Machine-learning estimates for materials that may not exist (not first-principles results).

CaCuSn3 (No. 6) by ML-r2SCAN+rVV10 -> P-wave velocity V_P 3.74 km s⁻¹
BaY2TiN4 (R-3m) by ML-r2SCAN meta-GGA -> P-wave velocity V_P 6.61 km s⁻¹
KRbHf6O13 (No. 2) by ML-r2SCAN meta-GGA -> P-wave velocity V_P 4.83 km s⁻¹
N8H10Ba4O13 (No. 5) by ML-r2SCAN+rVV10 -> P-wave velocity V_P 3.98 km s⁻¹
Ga2AlSb3 (No. 119) by ML-r2SCAN+rVV10 -> P-wave velocity V_P 4.46 km s⁻¹
PdSe2 (No. 36) by ML-r2SCAN+rVV10 -> P-wave velocity V_P 3.32 km s⁻¹
Ca3Zr2As2O12 (R-3m) by ML-r2SCAN meta-GGA -> P-wave velocity V_P 8.21 km s⁻¹
La2Th2Mg6Cr2O15 (No. 2) by ML-r2SCAN+U -> P-wave velocity V_P 6.33 km s⁻¹